Machine-learning estimates, not calculations

Task: estimate the estimated HSE06 result for the Te monovacancy immediately neighbouring Sn occupying one Zn site in ZnTe (F-43m) (remark: shallow levels aren't counted).
Answer: transition level for +2/0 relative to the VBM 1.01 eV

Task: estimate the ML-estimated HSE06 result for the Fe_Al-N_i complex in wurtzite AlN (P63mc) (remark: shallow levels aren't counted).
Answer: transition level for 0/-1 relative to the VBM 2.89 eV

Task: estimate the estimated HSE06 result for the C_O-P_O pair in wurtzite ZnO.
Answer: binding energy (positive if they attract) (C_O(+1) + P_O(+1) → C_O–P_O(+2)) 2.31 eV

Task: estimate the estimated HSE06 result for Sc on the Al sublattice immediately neighbouring Cu at an interstitial site in α-Al2O3.
Answer: fixed-charge binding energy for Sc_Al(0) + Cu_i(+3) → Sc_Al–Cu_i(+3) 0.29 eV

Q: What does ML-predicted r2SCAN give for tantalum migration by the interstitial mechanism in BAs (F-43m) (zinc-blende, charge -1)?
A: The migration energy is 2.57 eV.

Q: What does surrogate HSE06 give for Mg on Sn's site next to a vacancy of Sn in rutile SnO2 (P42/mnm)?
A: The binding energy of the +1 complex is 2.1 eV.

Q: What does ML-HSE06 give for a complex of P replacing a Si atom and Pd replacing a Si atom in silicon?
A: The stabilization energy of the pair in P_Si(+1) + Pd_Si(0) → P_Si–Pd_Si(+1) is 0.54 eV.

Q: What does ML-estimated HSE06 give for the nearest-neighbour configuration of an extra Cr atom between lattice sites and a vacancy left by a missing C atom in 4H-SiC?
A: The pair binding energy at total charge 0 is 3.79 eV.

Q: What does ML-predicted HSE06 give for the nearest-neighbour pair of the Cr interstitial and one Ge atom in place of a host Ga atom in β-Ga2O3 (remark: shallow levels aren't counted)?
A: The thermodynamic charge transition level (+4/+3) from the valence band is 1.02 eV.

Q: What does ML-predicted HSE06 give for substitutional Ta on the Hf sublattice paired with an extra, interstitial Cu atom in HfZrO4 (Pc) (an ordered alloy) (remark: shallow levels aren't counted)?
A: The charge transition level (+3/+2) below the conduction band minimum is 3.48 eV.

Q: What does ML-predicted r2SCAN give for Cr atom at an interstitial site [+2] in CaF2 (Fm-3m) (fluorite-type)?
A: The migration barrier is 1.57 eV.

Task: estimate the surrogate HSE06 result for substitutional Cd on the Si site as a nearest neighbour of substitutional Cd on the Si site in alpha-quartz SiO2 (P3221) (remark: shallow levels aren't counted).
Answer: -3/-4 level, VBM-referenced 4.41 eV

Q: What does ML-estimated HSE06 give for Ta(i)^+3 in GaP (F-43m) (zinc-blende)?
A: The migration barrier is 1.76 eV.

Q: What does ML-HSE06 give for an extra F atom between lattice sites and interstitial Mn side by side in α-SnO?
A: The energy released by the reaction F_i(-1) + Mn_i(+2) → F_i–Mn_i(+1) is 0.82 eV.

Q: What does estimated hybrid DFT (HSE06) give for a defect pair of a vanadium interstitial and Nb at the Hf position in monoclinic HfO2?
A: The complex binding energy (> 0 is attractive) for (Nb_Hf-vanadium_i)^• from Nb_Hf^× + vanadium_i^• is 0.53 eV.

Task: estimate the estimated HSE06 result for the 1NN complex of one Zn atom in place of a host In atom with As at a site normally held by In in zinc-blende InP.
Answer: binding energy (positive if they attract) (As_In(+1) + Zn_In(-1) → As_In–Zn_In(0)) 0.33 eV